Machine-learning estimates, not calculations

With estimated HSE06, we obtain for a defect pair of substitutional sulfur on the oxygen site and substitutional aluminum on the zirconium site in monoclinic ZrO₂ (remark: shallow levels aren't counted) a (7+/5+) level relative to the valence band maximum of 0.59 eV.

With estimated HSE06, we obtain for Ag on Al's site next to interstitial H in wurtzite AlN [P63mc] (remark: shallow levels aren't counted) a (0/-) level relative to the valence band maximum of 1.52 eV.

Calculations on Hf on Mg's site next to a vacancy of Mg in MgO [Fm-3m] with estimated HSE06 (remark: shallow levels aren't counted) yield a (0/-) level relative to the valence band maximum of 6.09 eV.

Calculations on a defect pair of substitutional zinc on the carbon site and substitutional fluorine on the carbon site in 3C-SiC [No. 216] with surrogate HSE06 (remark: shallow levels aren't counted) yield a (0/-) level relative to the valence band maximum of 1.71 eV.

With ML-estimated HSE06, we obtain for a defect pair of substitutional magnesium on the yttrium site and substitutional arsenic on the oxygen site in C-type Y₂O₃ (remark: shallow levels aren't counted) a (5+/4+) level relative to the valence band maximum of 0.03 eV.

Calculations on a defect pair of a lithium interstitial defect and a native hafnium interstitial in monoclinic ordered Hf₀.₅Zr₀.₅O₂ [No. 7] (an ordered alloy) with ML-predicted HSE06 (remark: shallow levels aren't counted) yield a (-/3-) level relative to the valence band maximum of 5.37 eV.

Calculations on a defect pair of substitutional germanium on the titanium site and substitutional beryllium on the titanium site in anatase TiO₂ [No. 141] with ML-estimated HSE06 (remark: shallow levels aren't counted) yield a (+/0) level relative to the valence band maximum of 0.81 eV.

Calculations on a defect pair of a manganese interstitial defect and substitutional sulfur on the oxygen site in hexagonal La₂O₃ [No. 164] with ML-HSE06 (remark: shallow levels aren't counted) yield a (+/0) level relative to the valence band maximum of 3.63 eV.

Calculations on a defect pair of substitutional titanium on the tungsten site and substitutional molybdenum on the tungsten site in 2H-WSe₂ with ML-predicted HSE06 (remark: shallow levels aren't counted) yield a (-/2-) level relative to the valence band maximum of 0.71 eV.

With ML-estimated HSE06, we obtain for a defect pair of an iron interstitial defect and substitutional antimony in cubic C [No. 227] (remark: shallow levels aren't counted) a (2+/+) level relative to the valence band maximum of 2.36 eV.

With surrogate HSE06, we obtain for a defect pair of substitutional iron on the aluminum site and substitutional beryllium on the aluminum site in sapphire (Al₂O₃) (remark: shallow levels aren't counted) a (2-/3-) level relative to the valence band maximum of 7.97 eV.

With ML-estimated HSE06, we obtain for Ca on Ge's site next to interstitial Ni in alpha-quartz GeO2 [P3121] (remark: shallow levels aren't counted) a (0/-) level relative to the valence band maximum of 3.55 eV.

Calculations on a defect pair of silicon on the nitrogen site and substitutional lithium on the silicon site in β-Si₃N₄ with surrogate HSE06 (remark: shallow levels aren't counted) yield a (+/0) level relative to the valence band maximum of 1.96 eV.

With ML-predicted HSE06, we obtain for a defect pair of substitutional bismuth and substitutional silver in Si (remark: shallow levels aren't counted) a (+/0) level relative to the valence band maximum of 0.33 eV.

With ML-estimated HSE06, we obtain for As on La's site next to Y on Al's site in rhombohedral LaAlO3 [R-3c] (remark: shallow levels aren't counted) a (2-/4-) level relative to the valence band maximum of 4.89 eV.

With ML-estimated HSE06, we obtain for Al on Ga's site next to interstitial Mn in wurtzite GaN [P63mc] (remark: shallow levels aren't counted) a (+/0) level relative to the valence band maximum of 2.32 eV.

Calculations on a defect pair of substitutional nickel on the indium site and substitutional aluminum on the indium site in InP with surrogate HSE06 (remark: shallow levels aren't counted) yield a (0/-) level relative to the valence band maximum of 0.32 eV.

Calculations on a defect pair of an indium-site vacancy and substitutional calcium on the zinc site in monoclinic InGaZnO₄ [No. 10] (an ordered alloy) with ML-estimated HSE06 (remark: shallow levels aren't counted) yield a (+/0) level relative to the valence band maximum of 0.82 eV.

With ML-estimated HSE06, we obtain for a defect pair of substitutional nitrogen on the oxygen site and substitutional potassium on the gallium site in β-Ga₂O₃ (remark: shallow levels aren't counted) a (0/-) level relative to the valence band maximum of 2.42 eV.

With surrogate HSE06, we obtain for a defect pair of substitutional iron on the hafnium site and substitutional barium on the hafnium site in monoclinic HfO₂ [No. 14] (remark: shallow levels aren't counted) a (2-/3-) level relative to the valence band maximum of 2.29 eV.

With estimated HSE06, we obtain for a defect pair of a copper interstitial defect and substitutional tungsten on the beryllium site in bromellite (BeO) (remark: shallow levels aren't counted) a (4+/3+) level relative to the valence band maximum of 1.65 eV.

Calculations on a defect pair of an indium-site vacancy and substitutional silver on the indium site in bixbyite In₂O₃ [No. 206] with surrogate HSE06 (remark: shallow levels aren't counted) yield a (2+/+) level relative to the valence band maximum of 0.27 eV.

With ML-predicted HSE06, we obtain for a defect pair of substitutional tin on the silicon site and substitutional sulfur on the germanium site in zinc-blende Si₀.₅Ge₀.₅ (an ordered alloy) (remark: shallow levels aren't counted) a (+/0) level relative to the valence band maximum of 0.61 eV.

Calculations on a defect pair of substitutional zirconium on the silicon site and substitutional fluorine on the oxygen site in hafnon (HfSiO₄) with ML-HSE06 (remark: shallow levels aren't counted) yield a (+/-) level relative to the valence band maximum of 5.34 eV.